Approximate values from a learned model for possibly hypothetical materials (not first-principles results)

1. Ca3ZnO4 (Cmmm, no. 65): ML-r2SCANh estimated band gap 4.6 eV
2. LaPdMoN (P4/nmm, no. 129), (001) facet: ML-r2SCAN meta-GGA work function Φ 2.1 eV